At the ML-r2SCAN level, Pd dissolved in Ta at 500 K shows a free energy of segregation to grain boundaries of -0.6 eV.

At the ML-r2SCAN with HSE06 band edges level, the Pb–ZnO (0001) interface (remark: this method failed a lab check) shows an electron barrier of -0.4 eV.

According to ML-r2SCAN, tetragonal LiClO4 (I41/a) has a shear modulus of 16 GPa.

At the ML-r2SCAN+rVV10 level, amorphous Si76La15Mn9 oxynitride with 12% N (remark: a learned potential made the glass) shows a density of 3.3 g/cm³.

At the ML-HSE06 + spin-orbit coupling level, Mg0.375Cd0.1875Zn0.4375O/In0.1875Al0.25Ga0.5625N on GaN(0001) (remark: this method failed a lab check) shows an electron barrier from the first layer into the second of 0.1 eV.

According to ML-r2SCAN+rVV10, Ni (111) bonded to rock salt-type ZrC (001) (remark: this method failed a lab check) has a work of separation of 3.2 J/m².

According to ML-r2SCAN with HSE06's shift, amorphous Ga25Te64Se11 (remark: a learned potential made the glass; this method failed a lab check) has a predicted Tauc gap of 0.7 eV.

At the ML-r2SCAN level, L12 PdPt3 shows a phonon-limited resistivity at 300 K of 11 μΩ cm.

At the ML-r2SCAN level, rhombohedral BiCd2InH6 (R3) (remark: without LO-TO splitting) shows a highest zone-center phonon frequency of 1967 cm-1.

According to ML-r2SCAN+rVV10, amorphous Si64B36 oxynitride with 21% N (remark: a learned potential made the glass) has a density of 2.2 g/cm³.

At the ML model of the study of adsorption in HSE06+D4 (starting from r2SCAN's structures) level, the (100) face of cubic GaV4S8 (F-43m) shows an adsorption energy of CO by HSE06+D4 of -0.7 eV.

According to an ML model of a dielectric-dependent hybrid + spin-orbit coupling, the NaTaO3/KTa0.75Nb0.25O3 interface grown on NdGaO3(001) (remark: this method failed a lab check) has a hole barrier from the first layer into the second of -0.2 eV.

At the ML-HSE06 level, monoclinic C13H8INOTe (P21) shows a predicted band gap of 2.8 eV.

At the ML-r2SCAN level, amorphous Y49Si40Sc11 oxynitride with 20% N (remark: a learned potential made the glass) shows a predicted gap with tail states of 3.6 eV.

According to ML-HSE06, TaSc3Ti3P8 (R-3m) has a predicted band gap of 0.0 eV.

According to ML-r2SCAN, the interface between MnMo and a-HfO2 (remark: a learned potential made the glass) has a unrelaxed work of separation of 2.8 J/m².

At the ML-HSE06 + spin-orbit coupling level, In0.5Ga0.5As/In0.75Al0.25P on InP(110) (remark: this method failed a lab check) shows an electron barrier from the first layer into the second of 0.5 eV.

According to ML-r2SCAN, a neutral titanium-site vacancy in monoclinic CoTiV4O12 (C2) (Ti-rich) has a formation energy of 9.2 eV.

At the ML-r2SCAN level, a neutral oxygen-site vacancy in orthorhombic FeWO4 (Cmmm) (O-rich) shows a formation energy of 4.8 eV.

According to ML-r2SCAN+rVV10, tetragonal Ba2RhPt3Bi4 (P-4m2) has a bulk modulus of 87 GPa.

At the ML-r2SCAN level, the (11-2) face of monoclinic Sr5Sn2P6 (C2/c) shows an ionization energy of 3.7 eV.

At the ML-r2SCAN level, Sc2ZrAu (Pmc21) shows a plasma frequency of 2.0 eV.

According to ML-PBE0, BiGa(BO3)2 (C2) (remark: without LO-TO splitting) has a highest zone-center phonon frequency of 1438 cm-1.

According to ML-r2SCAN+rVV10, a two-layer MoCu2S4 slab (remark: this method failed a lab check) has a work of separation of 0.28 J/m².